Values estimated by a neural network (not calculations).

Within ML-r²SCAN+rVV10, CuO2Cl3 (#10) is found to have a hole effective mass of 2.55 m0.
URa2Na2O2Se4 (#2) was studied in ML-r2SCAN, where its hole effective mass equals 2.95 m0.
Within ML-r²SCAN+rVV10, TlCu(CO3)(OH) (#176) is found to have a hole effective mass of 5.2 m0.
Within ML-r2SCAN, Li9B3C4N10 (#87) is found to have a hole effective mass of 2.56 m0.
Zn3NiMgO8 (#166) was studied in ML-r²SCAN+U, where its hole effective mass equals 2.46 m0.
Within ML-r²SCAN+U, SnTaYCe2Ge3O15 (#1) is found to have a hole effective mass of 32.3 m0.
Within ML-r²SCAN+U, Cu2AcLa3O8 (#99) is found to have a hole effective mass of 0.70 m0.
CrBiO4F (#4) was studied in ML-r²SCAN+U, where its hole effective mass equals 2.98 m0.
K2YbWS8P (#73) was studied in ML-r2SCAN, where its hole effective mass equals 6.2 m0.
CdMgSrP2 (#12) was studied in ML-r2SCAN, where its hole effective mass equals 0.63 m0.
Within ML-r²SCAN+rVV10, TiSc2Tl3S6 (#12) is found to have a hole effective mass of 5.7 m0.
Within ML-r²SCAN+rVV10, P2S3 (#5) is found to have a hole effective mass of 1.20 m0.
Within ML-r2SCAN, La3LuAg4F16 (P-6) is found to have a hole effective mass of 22.8 m0.
CaSr2AsP (#36) was studied in ML-r²SCAN+rVV10, where its hole effective mass equals 0.78 m0.
Within ML-r2SCAN, YIn17Al6O36 (P1) is found to have a hole effective mass of 6.7 m0.
InLaCl4 (#62) was studied in ML-r²SCAN+rVV10, where its hole effective mass equals 1.77 m0.
Within ML-r2SCAN, Ta2Mg5GeN8 (#44) is found to have a hole effective mass of 0.90 m0.
Na5VWS8 (P-4) was studied in ML-r²SCAN+rVV10, where its hole effective mass equals 2.51 m0.
ScAgCaSe3 (#12) was studied in ML-r²SCAN+rVV10, where its hole effective mass equals 0.44 m0.
BaZn2As2O8 (#14) was studied in ML-r²SCAN+rVV10, where its hole effective mass equals 15.4 m0.
Within ML-r²SCAN+rVV10, ZnNa6Br6Cl2 (#225) is found to have a hole effective mass of 2.96 m0.
WK4O5 (#2) was studied in ML-r2SCAN, where its hole effective mass equals 21.6 m0.
Within ML-r²SCAN+rVV10, C12H6As4 (P-1) is found to have a hole effective mass of 2.17 m0.
ScP5O14 (#62) was studied in ML-r2SCAN, where its hole effective mass equals 11.3 m0.